Estimates, from a fitted model

# ML-estimated static dielectric constant
Ba2Hf2MnO7: 22
ZnSb4O11: 13
LuCd2O4 [R-3m]: 16
YbCd2SbTe6: 28
Ca0.33Ba0.67MnS3: 13
Bi0.7Y0.3VO4: 31
Ca3As4O13: 9
CrPTiO6: 11
Sr(ClO3)2: 5.8
Y2MnBaO6: 19
Ba2Mo3N2O16: 9
RbTa2NdS7: 27
Ba2ZnSeO6: 15
lithium potassium molybdate (KLiMoO4): 5.9
BaSiS3: 10
Ga5Bi2H2ClO11: 21
Li3Mo0.1Sb0.9B0.059O4.089: 13
Zn0.94Mg0.06Se: 9
ScYS3: 21
CoDy2MnO6: 16
barium gadolinium tantalate (Ba2GdTaO6): 39
K2GdCrSi4O12: 6.8
Ca4NdFe3O10: 20
SmV2ClO9 [Pbcm]: 11
HoZrTaO6: 24
Sr2Zn4Sn3P8: 16
Ba1.6Sr0.4La0.036NbInO6.05: 31
Ba2TbNb0.92Ta0.08Ce0.018O6.04: 41
TbNbSnO6: 20
Ga4CS4: 9
CaB4S7: 11
Ca4NdBi3O10: 22